This document contains no calculations or measurements, only machine-learned estimates of what each named method would give. Some random noise has been added.

Result for Mo at an interstitial site bound to the vacancy-centred Te4V cluster in α-Ge (remark: all defects neutral), surrogate DFT-HSE06 level, binding energy of the added interstitial: about 1.2 eV.
The surrogate DFT-HSE06 functional places the stepwise interstitial binding energy for an interstitial Co atom held at a monovacancy with one Al substituted in its first shell in Ge (remark: all defects neutral) at 3.0 eV.
What does surrogate DFT-HSE06 give for the pairing energy for neutral defects (positive means attraction) of a pair made of vanadium at an interstitial site and Si-site C in zinc-blende SiGe (alloy with ordered site occupancy)? about 0.9 eV.
System: the (As_Si–Be_Ge) defect complex in zinc-blende Si0.5Ge0.5 (F-43m, no. 216, ordered alloy); functional: surrogate DFT-HSE06; E_bind (positive if bound) for neutral pair from neutral constituents: about 1.8 eV.
Surrogate DFT-HSE06 predicts the incremental binding energy (separate cluster and interstitial minus the combined complex, all neutral) for the Sb4V cluster in diamond-cubic Ge with the Cl_i defect attached to be 0.8 eV.
Next is Fe on Ge's site next to Fe on Ge's site in diamond-cubic Ge (Fd-3m), where surrogate DFT-HSE06 puts the binding energy Eb for neutral defects (> 0 is attractive) at about 1.1 eV.
Surrogate DFT-HSE06 predicts the interstitial-to-cluster binding energy for one Au atom in an interstitial position bound to a vacant site bordered by four Al in substitutional positions in germanium (remark: all defects neutral) to be 4.25 eV.
For a single TeV defect in diamond cubic Si (Fd-3m) with an extra S atom between lattice sites attached, the incremental binding energy (separate cluster and interstitial minus the combined complex, all neutral) expected from surrogate DFT-HSE06 is 4.49 eV.
For a system consisting of a S–Pt defect pair (S_Ge–Ptᵢ) in zinc blende SiGe (F4̄3m, ordered alloy phase), the surrogate DFT-HSE06 binding energy (positive if they attract) (between neutral defects) is 1.7 eV.
Using surrogate DFT-HSE06, we find that the vacancy-dopant cluster binding energy (amount by which the neutral cluster lies below all its isolated neutral parts) for a vacant site bordered by one Mg and three In in substitutional positions in diamond-cubic Ge is 4.3 eV.
According to surrogate DFT-HSE06, the pairing energy (neutral defects, energy released on pairing) for a pair made of vanadium at the germanium position and scandium in an interstitial position in zinc-blende SiGe (an ordered alloy) equals about 1.97 eV.
Going by surrogate DFT-HSE06, the binding energy of the complex (isolated defects minus complex) for neutral defects for the Mg–Pd complex (Mg_Ge–Pd_Si) in zinc-blende SiGe (ordered alloy phase) should be 1.5 eV.
